Output of a DFT surrogate for real and hypothetical materials (not first-principles results).

Calculations on monoclinic CuPaI4 (copper protactinium iodide) in C2/m with ML-r²SCAN+rVV10 yield a hole mass of 5.8 mₑ.
With ML-DFT-r2SCAN, we obtain for Ca2SeBr2 in I4/mmm a hole mass of 1.04 mₑ.